{"formula": "LaNbSb3", "sg": "P63/mmc", "xc": "ML-DFT (PBEsol)", "estimated bandgap [eV]": 0.0}